Predictions of a model fitted to DFT for possibly hypothetical materials (not calculations).

| Formula | Space group | System | Functional | Remark | Result |
|---|---|---|---|---|---|
| a-ZrAlLaSiOx (Zr:Al:La:Si = 60:32:4:4) | - | - | ML-r2SCAN | a learned potential made the glass | static dielectric constant 18.2 |
| Hf1 Pb1 S4 Tl2 | C2/c | T = 300 K | ML-r²SCAN+rVV10 | - | isotopically pure lattice thermal conductivity 0.97 W/(m K) |
| In0.6875Al0.3125P/Si on InP(001) | - | - | ML-HSE06+SOC | this method failed a lab check | electron barrier from the first layer into the second -0.82 eV |
| a-(SnO2)0.59(HfO2)0.41 | - | - | ML-r²SCAN+rVV10 | a learned potential made the glass | formation energy -2.53 eV/atom |